Estimates from a network trained on simulations for possibly hypothetical materials

With ML-r2SCAN+U, we obtain for Na3MnF7 [Cm] a hole effective mass mp* of 17 m_e.

Calculations on orthorhombic Ca2PN3 [Cmce, No. 64] with ML-r²SCAN yield a hole effective mass mp* of 1.0 m_e.

Calculations on monoclinic Mg3Ga3SeS8 [Cc, No. 9] with ML-r2SCAN+rVV10 yield a hole effective mass mp* of 5 m_e.

With ML-r2SCAN+rVV10, we obtain for rhombohedral InGa2AlO6 [R3, No. 146] a hole effective mass mp* of 3 m_e.

With ML-r²SCAN, we obtain for orthorhombic CsGaH4 [Pnma, No. 62] a hole effective mass mp* of 4 m_e.

With ML-r2SCAN+rVV10, we obtain for orthorhombic BiZn2O2(PO4) [Pnma, No. 62] a hole effective mass mp* of 2.2 m_e.

Calculations on Ba6VCo3O18 [P21/m] with ML-r²SCAN yield a hole effective mass mp* of 10 m_e.

Calculations on tetragonal KAl3As2S2 [I-4m2, No. 119] with ML-r2SCAN+rVV10 yield a hole effective mass mp* of 0.8 m_e.

Calculations on orthorhombic Li6SiO4Cl2 [Fdd2, No. 43] with ML-r²SCAN yield a hole effective mass mp* of 10 m_e.

With ML-r²SCAN, we obtain for tetragonal BaCa2PdO5 [P4/mbm, No. 127] a hole effective mass mp* of 2.7 m_e.

Calculations on Sr2MnSn2O8 [C2/m] with ML-r2SCAN+U yield a hole effective mass mp* of 5 m_e.

With ML-r2SCAN+rVV10, we obtain for Rb3KTe2 [P-4m2] a hole effective mass mp* of 5 m_e.

Calculations on Li3SbCu2O6 [C2/m] with ML-r²SCAN yield a hole effective mass mp* of 6 m_e.

Calculations on orthorhombic Al3O2F5 [Pnma, No. 62] with ML-r²SCAN yield a hole effective mass mp* of 4 m_e.

Calculations on monoclinic Ba2ScAg5Se6 [C2/m, No. 12] with ML-r2SCAN+rVV10 yield a hole effective mass mp* of 0.7 m_e.

Calculations on triclinic C14H28N2O12Zn [P-1, No. 2] with ML-r2SCAN+rVV10 yield a hole effective mass mp* of 8 m_e.